A fitted model's guesses for materials that may not exist:

Co(0001) on a B-terminated aluminium diboride-type VB2(0001) substrate by ML-r²SCAN+rVV10 (remark: this method failed a lab check) → work of separation W_sep 4.49 J m-2